Surrogate-model predictions

formula, symmetry, system, method, remark, result
rock-salt MgO, -, nearest-neighbour configuration of Zr on the Mg sublattice and the C interstitial, estimated HSE06, shallow levels aren't counted, thermodynamic +3/+2 level above the valence band 2.02 eV
Cu2O, Pn-3m, substitutional Ge on the Cu site as a nearest neighbour of substitutional Si on the O site, ML-estimated HSE06, -, binding energy with pair and constituents neutral 0.7 eV
4H-SiC, -, complex of B at a C site and a N atom at an interstitial site, ML-predicted HSE06, -, binding energy (positive if they attract) (Fermi level at mid-gap) 1.24 eV
2H-WSe2, -, first-neighbour pair formed by one K atom in an interstitial position and a single Lu atom replacing W, ML-predicted HSE06, -, energy released by the reaction Lu_W(-2) + K_i(+1) → Lu_W–K_i(-1) 0.79 eV